Rough figures, taken from calculations and perturbed at random

When the W interstitial in the +3 charge state in GaN [P63mc] (wurtzite, unpaired electrons: 1) is calculated with approximate r2SCAN, the migration barrier (within the (0 0 1) plane) is 1.44 eV.
We ran approximate HSE06 on N on O's site next to Sr on Hf's site in HfO2 [Pca21] and found that its binding energy (positive if they attract) (N_O(+2) + Sr_Hf(-2) → N_O–Sr_Hf(0)) is 1.48 eV.
We ran approximate HSE06 on N at a site normally held by O immediately neighbouring the O vacancy in alpha-Al2O3 and found that its transition level below conduction band (+3/+2) is 6.68 eV.
When the Ga_Si-K_i pair in α-quartz SiO2 is calculated with approximate HSE06, the +1/0 thermodynamic level below the CBM is 6.33 eV.